SmTa₂₆AsC₂₆ (space group P3̄m1) was studied in ML-DFT-r2SCAN (remark: 4f levels left out), where its estimated band gap equals 0.00 eV.